Estimates, from a fitted model

# ML-estimated highest Γ-point phonon frequency [cm⁻¹]; ML-estimated coefficient of thermal conductivity [W/(cm K)]; ML-estimated characteristic Debye temperature [K]; ML-estimated atomic volume [Å³]
CsNbGe3O9, 990 0.0183 375 15.94
Mg2As0.66Ta1.34O7 (C2/m), 980 0.0227 477 12.41
Y0.04Sc1.96S3, 380 0.0303 409 21.0
FeBSe3, 780 0.0361 239 19.11
SnC0.99N0.01, 710 0.78 452 15.83
Cu2HgO3, 620 0.0320 223 12.43
CrTeO5 (Pca21), 870 0.058 475 11.88
AlMoF9, 910 0.0178 301 13.71
O8Rb6Sr3Te, 610 0.0082 232 22.3
NaB, 950 0.247 445 18.06
KTiF5, 710 0.0161 305 15.01
Li5NbV6Se4O28, 1000 0.0181 363 12.78
ZrNi12, 310 0.371 430 11.62
Si2Cl0.1P1.9O, 850 0.073 415 18.85
TeMoO, 590 0.105 247 18.09
Ti2GaRu3Rh2, 270 0.117 392 14.06
BaMn2Ga2S6, 400 0.0114 270 22.9
YN3O9, 1600 0.0207 279 13.41
AlTl2Se3 (C2/m), 370 0.0051 147 27.6
K2Tl2PdBr6, 220 0.00413 120 32.9
BrCl (I4/mmm), 420 0.0126 130 30.5
BaBiF6, 500 0.0116 242 15.81
BaCaGe, 190 0.0107 222 33.3
NaDySe2, 190 0.0261 245 25.5